ML estimates for real and hypothetical materials (not first-principles results)

| compound | symmetry | method | remark | predicted band-gap energy [eV] |
|---|---|---|---|---|
| InTiO2 | C2/m | ML-HSE | - | 0.00 |
| Ba$_3$Np$_2$O$_4$N$_3$ | C2/c, no. 15 | ML-HSE | - | 2.24 |
| AgGaGeSe4 | I-4 | ML-HSE06 with spin-orbit coupling | - | 2.11 |
| TbScAl$_2$CoPd | P-62m, no. 189 | ML-HSE | 4f levels left out | 0.00 |